Compound, Symmetry, Theory, B_0 [GPa]
Cu4Sn5Mo3S6O16, P3m1, ML-r2SCAN+rVV10, 70
Hf5Ti2Sr, Pm, ML-r²SCAN, 70
MgSn4O5, P-1, ML-r2SCAN+U, 36
V2Se3O, P-6m2, ML-r2SCAN+rVV10, 47
SmPt3Zn2, P6/mmm, ML-r²SCAN, 163
Y4Si3Se, Cmcm, ML-r²SCAN, 88
HfZnVO4, R3, ML-r2SCAN+U, 167
Sc3RhO6, R-3, ML-r²SCAN, 191
Mg3Au12Sb, P4/mmm, ML-r²SCAN, 120
LaGaSO6, P-31c, ML-r²SCAN, 161
Sc2Au4ZnGe, P-3m1, ML-r²SCAN, 120
Gd4FePSe2, P2/m, ML-r²SCAN, 71